Estimated by a model fitted to DFT

{"compound": "SiC", "system": "S_Si bound to a nearest-neighbour Si vacancy with charge 0, 4H", "method": "ML-estimated r2SCAN", "migration enthalpy [eV]": 5.2}
{"compound": "θ-Al2O3", "system": "interstitial N atoms carrying total charge +1", "method": "estimated r2SCAN", "long-range migration barrier [eV]": 1.57}
{"compound": "monoclinic HfO2", "system": "first-neighbour pair formed by the Cr interstitial and the N_O substitutional defect", "method": "ML-HSE06", "remark": "shallow levels aren't counted", "+7/+5 level, VBM-referenced [eV]": 0.58}
{"compound": "silicon", "system": "N_i-Ni_i pair", "method": "ML-HSE06", "binding energy (positive if they attract) (N_i(0) + Ni_i(0) → N_i–Ni_i(0)) [eV]": 0.76}